Ba2LaMg in P4/mmm, #123 by ML-r2SCAN meta-GGA -> Drude plasma energy ħΩ_p 2.36 eV